These calculated values have been blurred a little, so none is exact

approximate HSE06 gives a complex of arsenic replacing a silicon atom and magnesium substituting for silicon in 4H-SiC a +1/0 thermodynamic level (from VBM) of 0.38 eV.
approximate HSE06 predicts that a nearest-neighbor pair of a N_i interstitial and Ti substituting for Hf in baddeleyite-type HfO2 (remark: Ti_Hf–N_i can rearrange into a lower defect) has a location of ε(+3/+2) above the valence band edge of 1 eV.
approximate HSE06 predicts that the Al_Ga-P_N pair in wurtzite GaN [P63mc] has a thermodynamic +1/0 level above the valence band of 0.1 eV.
approximate HSE06 gives a single S atom replacing As as a nearest neighbour of interstitial H in zinc-blende GaAs a +2/0 thermodynamic level (from VBM) of 0.16 eV.
approximate HSE06 predicts that the C_P-Cd_In pair in zinc-blende InP [F-43m] (remark: C_P–Cd_In(+2) can rearrange into a lower defect; the host may rearrange around C_P–Cd_In(+2); C_P–Cd_In can rearrange into a lower defect) has a +2/-1 charge-state transition energy above the VBM of -0.24 eV.
approximate HSE06 predicts that the Al_Ge-As_Ge complex in argutite (GeO2) (remark: at or just beyond a band edge in HSE06) has a location of ε(0/-2) above the valence band edge of 3.66 eV.
approximate HSE06 gives a copper atom occupying a zinc site paired with a sodium atom occupying a zinc site in wurtzite ZnO [P63mc] a transition level above valence band (0/-1) of 0.36 eV.
approximate HSE06 predicts that Ta replacing a Hf atom paired with a vacancy on the Hf site in HfZrO4 [Pc] (an ordered alloy) (remark: the host may rearrange around Ta_Hf–v_Hf(0)) has a (0/-1) level measured from the valence band maximum of 1.95 eV.
approximate HSE06 gives a complex of Sc at a site normally held by Al and substitutional Ti on the Al site at nearest-neighbour separation in wurtzite AlN [P63mc] a ε(0/-1) referenced to the valence band edge of 4.77 eV.
approximate HSE06 predicts that an Au atom occupying a Si site next to a Mn atom at an interstitial site in silicon has a ε(0/-1) − E_V of 0.84 eV.
approximate HSE06 gives a complex of a vacancy on the O sublattice and Mg at a site normally held by Al at nearest-neighbour separation in α-Al2O3 (remark: at or just beyond a band edge in HSE06) a -1/-3 level relative to the VBM of 8.7 eV.
approximate HSE06 predicts that one Ca atom in place of a host Ga atom and a single In atom replacing Ga side by side in beta-Ga2O3 [C2/m] has a +1/0 thermodynamic level (from VBM) of 0.44 eV.
approximate HSE06 predicts that the 1NN complex of Ge substituting for Y with the N-on-O substitution in bixbyite Y2O3 has a location of ε(+3/+1) above the valence band edge of 1.85 eV.
approximate HSE06 gives a nearest-neighbor pair of a N_O substitution and substitutional Al on the Si sublattice in HfSiO4 [I41/amd] (remark: the host may rearrange around Al_Si–N_O(+2)) a location of ε(+2/-1) above the valence band edge of 2.05 eV.
approximate HSE06 gives a Hf_La substitution next to N replacing an O atom in A-La2O3 (remark: a level of Hf_La–N_O(-1) may be missing) a (-1/-2) level measured from the valence band maximum of 5.2 eV.
approximate HSE06 predicts that the Mg_Si-P_Si pair in α-quartz SiO2 has an energy of the 0/-1 transition above the valence band top of 2.34 eV.